Output of a DFT surrogate for real and hypothetical materials:

ML-r²SCAN+rVV10 gives Bi2Sn2O5 [R-3m] an incompressibility of 42.0 GPa. ML-r²SCAN gives Ti11B24As [R-3m] an incompressibility of 251 GPa. ML-r²SCAN+rVV10 gives GeSe4 [P-4] an incompressibility of 18.8 GPa. ML-GGA-PBEsol gives Sc6Zn5W11N22 [P3m1] an incompressibility of 278 GPa.